# ML estimates for possibly hypothetical materials

[ML-r2SCAN] HfZrScC2 (P2/m): resistivity ρ at 300 K = 28 micro-ohm cm
[ML-r2SCAN] Ti4OC3 (P6_3/mmc): resistivity ρ at 300 K = 45 micro-ohm cm
[ML-PBEsol + SOC] ScCoRuP2 (I-4m2): resistivity ρ at 300 K = 22 micro-ohm cm
[ML-r2SCAN] ErCdAu2 (Fm-3m): resistivity ρ at 300 K = 16 micro-ohm cm
[ML-r2SCAN] Mg2Tl (Pnma): resistivity ρ at 300 K = 20 micro-ohm cm
[ML-r2SCAN] AuZn (C2/m): resistivity ρ at 300 K = 8 micro-ohm cm
[ML-r2SCAN] Dy3Ni4Ag4 (Immm): resistivity ρ at 300 K = 22 micro-ohm cm
[ML-r2SCAN] Ba5Sr4Ca3 (P-1): resistivity ρ at 300 K = 70 micro-ohm cm